Estimated by a model fitted to DFT

film of NiSi₂(111) on MgI₂(0001) by surrogate r²SCAN+rVV10 (remark: this method failed a lab check: work of separation) => ideal work of separation (W_sep) 0.28 J/m²
film of HfN(100) on MgGeP₂(001) by surrogate r²SCAN+rVV10 (remark: this method failed a lab check: work of separation) => ideal work of separation (W_sep) 1.72 J/m²
film of Cu₃Sn(021) on As₂S₃(010) by surrogate r²SCAN+rVV10 (remark: this method failed a lab check: work of separation) => ideal work of separation (W_sep) 0.68 J/m²
film of PbBi₂S₄(001) on CsCl(100) by surrogate r²SCAN+rVV10 => ideal work of separation (W_sep) 0.34 J/m²
film of MnAl(001) on Bi₂O₂Se(112) by surrogate r²SCAN+rVV10 (remark: this method failed a lab check: work of separation) => ideal work of separation (W_sep) 1.87 J/m²
film of BaCu₄S₃(010) on SrZnF₄(112) by surrogate r²SCAN+rVV10 => ideal work of separation (W_sep) 0.56 J/m²
film of NbAs(001) on Ti₂AlC(0001) by surrogate r²SCAN+rVV10 => ideal work of separation (W_sep) 4.25 J/m²
film of Hf(0001) on BeO(101̄0) by surrogate r²SCAN+rVV10 (remark: this method failed a lab check: work of separation) => ideal work of separation (W_sep) 1.46 J/m²
film of Sn(101) on MnPd(001) by surrogate r²SCAN+rVV10 => ideal work of separation (W_sep) 2.71 J/m²
P6/mmm TaB2(10-11) on R-3m SnSb2Te4(0001) by surrogate r²SCAN+rVV10 (remark: this method failed a lab check: work of separation) => ideal work of separation (W_sep) 0.76 J/m²
Fm-3m Pd(100) on Pnma Sr2Sn(001) by surrogate r²SCAN+rVV10 (remark: this method failed a lab check: work of separation) => ideal work of separation (W_sep) 2.78 J/m²
film of Cu₃Al(100) on NdZn(100) by surrogate r²SCAN+rVV10 => ideal work of separation (W_sep) 2.46 J/m²
film of Hf(0001) on In(101) by surrogate r²SCAN+rVV10 => ideal work of separation (W_sep) 2.78 J/m²
film of PrHg(100) on Au(100) by surrogate r²SCAN+rVV10 => ideal work of separation (W_sep) 2.97 J/m²
film of MoSi₂(110) on In(001) by surrogate r²SCAN+rVV10 => ideal work of separation (W_sep) 1.72 J/m²
film of Ir₃Si(001) on BaF₂(111) by surrogate r²SCAN+rVV10 (remark: this method failed a lab check: work of separation) => ideal work of separation (W_sep) 0.66 J/m²
P4/mbm Nb3B2(100) on P63/mmc VP(10-10) by surrogate r²SCAN+rVV10 => ideal work of separation (W_sep) 5.42 J/m²
film of Ta(110) on monoclinic Ga₂O₃(100) by surrogate r²SCAN+rVV10 (remark: this method failed a lab check: work of separation) => ideal work of separation (W_sep) 2.08 J/m²
C2/m HgCdO2(010) on P63/mmc LiNbO2(0001) by surrogate r²SCAN+rVV10 => ideal work of separation (W_sep) 1.21 J/m²
film of Fe₃Al(100) on Sr(101̄1) by surrogate r²SCAN+rVV10 => ideal work of separation (W_sep) 1.81 J/m²
Pm-3n Nb3Te(110) on Ia-3 In2O3(110) by surrogate r²SCAN+rVV10 (remark: this method failed a lab check: work of separation) => ideal work of separation (W_sep) 3.59 J/m²
Fm-3m PaAs(100) on Fm-3m CaS(100) by surrogate r²SCAN+rVV10 (remark: this method failed a lab check: work of separation) => ideal work of separation (W_sep) 1.51 J/m²
film of Cu(100) on InSb(100) by surrogate r²SCAN+rVV10 (remark: this method failed a lab check: work of separation) => ideal work of separation (W_sep) 1.76 J/m²
film of Pd₅B₂(100) on MgPdF₆(0001) by surrogate r²SCAN+rVV10 (remark: this method failed a lab check: work of separation) => ideal work of separation (W_sep) 2.2 J/m²
La(001) on a MgSiN₂(100) (β-NaFeO2 structure) substrate by surrogate r²SCAN+rVV10 (remark: this method failed its lab check) => separation work 2.04 J/m²
Na(110) on MoN(0001) (δ-MoN structure) by surrogate r²SCAN+rVV10 (remark: this method has passed no lab check, and failed one on pairs that react) => separation work 1.86 J/m²
P63/mmc Cd(10-11) on Fm-3m SnTe(110) by surrogate r²SCAN+rVV10 (remark: this method failed a lab check: work of separation) => ideal work of separation (W_sep) 0.72 J/m²
film of Cr₃C₂(001) on ZnSe(100) by surrogate r²SCAN+rVV10 (remark: this method failed a lab check: work of separation) => ideal work of separation (W_sep) 2.27 J/m²
film of NbAs₂(001) on Ni(100) by surrogate r²SCAN+rVV10 => ideal work of separation (W_sep) 3.77 J/m²
film of Pt(111) on hexagonal CdSe(0001)B by surrogate r²SCAN+rVV10 (remark: this method failed a lab check: work of separation) => ideal work of separation (W_sep) 2.06 J/m²
film of Mg(0001) on Ti₅Se₄(100) by surrogate r²SCAN+rVV10 => ideal work of separation (W_sep) 0.62 J/m²
P63/mcm Nb5N6(10-10) on R-3c LaAlO3(01-12) by surrogate r²SCAN+rVV10 (remark: this method failed a lab check: work of separation) => ideal work of separation (W_sep) 2.42 J/m²